Estimates, from a fitted model

# ML-estimated C_33 [GPa]; ML-estimated hardness [HV]
VGeF 174 525
HfAg8O6 134 215
RbNiI2.95F0.05 33.9 93
ScSi6 177 864
ScAsO4 376 902
Br2GaCo2 35.6 222
AlS 38.1 251
Pt2YbSi2 230 690
W3Gd4O12 265 946
Sn6MnBa9Ge3O29 251 905
Al2Mg 108 192
Ni2TmB2As 257 886
Ge2H 57 282
F2 11.0 53
Ti0.2Al1.8 149 337
Bi2Sr3Te6 54 100